Surrogate-model predictions

formula & functional & remark & work of separation [J/m²] \\
\hline
P-4m2 InGaAs2(100) [zincblende (110)] on I4/mmm Th2N2Te(101) & ML-estimated r²SCAN+rVV10 & - & 0.7 \\
Pnma Ir3Si4(100) on Fd-3m Si(100) & ML-estimated r²SCAN+rVV10 & this method failed a lab check: work of separation & 3.5 \\
Ir3Ge7(100) [Im-3m]/V3B4(001) [Immm] & ML-estimated r²SCAN+rVV10 & - & 3.7 \\
holmium monosulfide (100) [Fm-3m]/cobalt(100) [Fm-3m] & ML-estimated r²SCAN+rVV10 & - & 2.1 \\
yttrium diboride (11-20) [P6/mmm]/nickel antimonide (0001) [P63/mmc] & ML-estimated r²SCAN+rVV10 & - & 3.4 \\
aluminum(111) [Fm-3m]/ZnO2H2(001) [P212121] & ML-estimated r²SCAN+rVV10 & this method failed a lab check: work of separation & 1.3 \\
Cmcm CaTi2O4(001) on Pnma Ni2Ge(001) & ML-estimated r²SCAN+rVV10 & - & 1.9 \\
CoPt(001) [P4/mmm]/chromium monoboride (021) [Cmcm] & ML-estimated r²SCAN+rVV10 & - & 6.2 \\
C2/m NbAs2(001) on P63/mmc WB2(0001) & ML-estimated r²SCAN+rVV10 & - & 4.2 \\
hafnium dodecaboride (100) [Fm-3m]/lanthanum stannate (100) [Fd-3m] & ML-estimated r²SCAN+rVV10 & this method failed a lab check: work of separation & 2 \\
tetrairon nitride (100) [Pm-3m]/titanium nitride (100) [Fm-3m] & ML-estimated r²SCAN+rVV10 & - & 3.1 \\
P4/nmm CuMnAs(100) on P63mc ZnS(10-10) & ML-estimated r²SCAN+rVV10 & this method failed a lab check: work of separation & 1.1 \\
thulium oxysulfide (0001) [P-3m1]/zinc sulfide (0001)A [P63mc] & ML-estimated r²SCAN+rVV10 & - & 1 \\
nickel monoaluminide (110) [Pm-3m]/cadmium sulfide (10-10) [P63mc] & ML-estimated r²SCAN+rVV10 & this method failed a lab check: work of separation & 1.2 \\
tin(100) [I41/amd]/BaHfN2(001) [P4/nmm] & ML-estimated r²SCAN+rVV10 & this method failed a lab check: work of separation & 0.8 \\
rhenium(0001)/Si-terminated ruthenium monosilicide (111) stack & ML-estimated r²SCAN+rVV10 & this method has passed no lab check, and failed one on pairs that react & 4.3 \\
alumina(01-12) [R-3c]/iridium trifluoride (10-11) [R-3c] & ML-estimated r²SCAN+rVV10 & - & 1.7 \\
Nb3B4(001) [Immm]/indium tantalate (010) [P2/c] & ML-estimated r²SCAN+rVV10 & this method failed a lab check: work of separation & 3 \\
Tl(0001) on LaAlO3(10−10) (rhombohedral perovskite structure) & ML-estimated r²SCAN+rVV10 & this method failed a lab check: a work of adhesion's change between two substrates & 0.5 \\
MgAu(111) [Pm-3m]/Ba2PCl(01-12) [R-3m] & ML-estimated r²SCAN+rVV10 & this method failed a lab check: work of separation & 1 \\
lead selenide (100) [Fm-3m]/sodium hydride (100) [Fm-3m] & ML-estimated r²SCAN+rVV10 & - & 0.3 \\
Fm-3m NaBr(110) on P-4m2 AlGaAs2(112) [zincblende (110)] & ML-estimated r²SCAN+rVV10 & - & 0.7 \\
zirconium(0001) [P63/mmc]/yttrium oxyfluoride (01-12) [R-3m] & ML-estimated r²SCAN+rVV10 & this method failed a lab check: work of separation & 1.4 \\
lead(001)/lanthanum phosphate (001) stack & ML-estimated r²SCAN+rVV10 & this method failed a lab check: a work of adhesion's change between two substrates & 0.4 \\
dysprosium(0001) [P63/mmc]/HfIr3(111) [Pm-3m] & ML-estimated r²SCAN+rVV10 & - & 4.2 \\
thallium bromide (100) [Pm-3m]/strontium hafnate (010) [Pnma] & ML-estimated r²SCAN+rVV10 & - & 0.8 \\
YZn(100) [Pm-3m]/YGe3(021) [Cmcm] & ML-estimated r²SCAN+rVV10 & - & 2.7 \\
iron(110) [Im-3m]/nickel nitride (10-11) [P6322] & ML-estimated r²SCAN+rVV10 & - & 4.2 \\
ZrRu(110) [Pm-3m]/YRh2(110) [Fd-3m] & ML-estimated r²SCAN+rVV10 & - & 3.8 \\
LiGa(110) [Fd-3m]/HoNiSb(110) [F-43m] & ML-estimated r²SCAN+rVV10 & this method failed a lab check: work of separation & 2 \\
YZn(110) [Pm-3m]/indium phosphide (100) [F-43m] & ML-estimated r²SCAN+rVV10 & this method failed a lab check: work of separation & 2.5 \\
barium(110)/Mo-terminated trimolybdenum silicide (110) stack & ML-estimated r²SCAN+rVV10 & this method has passed no lab check, and failed one on pairs that react & 2.3 \\